Estimates from a network trained on simulations for known or invented materials (not simulated directly):

Compound, Symmetry, Case, Functional, Remark, Result
Y2Sc8Mn2Cu3S19, #43, F-for-S substitution (FS), ML-HSE06 hybrid DFT, further charges may be stable, transition level above valence band (0/-1) 1.95 eV
LiInSi2As4, #82, -, ML-r2SCAN+rVV10, -, shear modulus 32.3 GPa
Zr4PtC2, Cmcm, -, ML-r2SCAN meta-GGA, -, plasma frequency 3.08 eV
AgTaTeO6(112), #74, -, ML-r2SCAN meta-GGA, -, ionization potential 5.85 eV